Estimates, from a fitted model

By comparison, the ML-estimated a lattice parameter of Ti$_{4.992}$F$_{2.416}$In$_{0.5624}$Sc$_{0.0296}$ (space group P6$_{3}$/mcm) is 1.030 nm.
props['LaGe$_{0.8}$Ga$_{3.2}$ (space group P4/mbm)']['ML-estimated in-plane lattice constant'] = '7.35 Å'
For comparison, GdMgAsO [P4/nmm] has an ML-estimated lattice parameter of 4.02 Angstrom.
Meanwhile, the ML-estimated lattice constant a of ErCr$_{2}$ (P6$_{3}$/mmc) is 0.5670 nm.
Bear in mind that Ba$_{0.6}$Sr$_{0.4}$SnF$_{4}$ (P4/nmm) has an ML-estimated lattice constant a of 0.429 nm.
Subject: Zn$_{0.7}$Cd$_{0.3}$In$_{2}$Se$_{4}$ (I$\bar{4}$2m) ML-estimated lattice constant a
Hi, the value is 6.3 Å.